# Properties predicted by machine learning (not first-principles results)

Ti3Ga2Al (space group P4/mmm) by ML-r2SCAN meta-GGA => ε″ (interband, 1 eV) 22.9
Ti2ZrHf2B6 (space group P2_1/m) by ML-r2SCAN meta-GGA => ε″ (interband, 1 eV) 20.0
LaAu11Zn (space group C2/m) by ML-r2SCAN meta-GGA => ε″ (interband, 1 eV) 48.1
BiU2Y3S4 (space group C2/m) by ML-r2SCAN meta-GGA => ε″ (interband, 1 eV) 17.5
SrMgOZn (space group R3m) by ML-r2SCAN meta-GGA => ε″ (interband, 1 eV) 14.3
Ta4GeC2In (space group P-6m2) by ML-r2SCAN meta-GGA => ε″ (interband, 1 eV) 37.5
Ni2Au8Y (space group C2/m) by ML-r2SCAN meta-GGA => ε″ (interband, 1 eV) 43.8
GdRh (space group Cmcm) by ML-r2SCAN meta-GGA => ε″ (interband, 1 eV) 39.4
Co3CuCa (space group I4mm) by ML-r2SCAN meta-GGA => ε″ (interband, 1 eV) 34.1
La2Sn3Al4Y (space group P-4m2) by ML-r2SCAN meta-GGA => ε″ (interband, 1 eV) 42.0
ordered Sr0.5Ca0.5Zr3Al8 (space group Pmmm) by ML-r2SCAN meta-GGA => ε″ (interband, 1 eV) 28.7
TiInB (space group P-3m1) by ML-r2SCAN meta-GGA => ε″ (interband, 1 eV) 35.3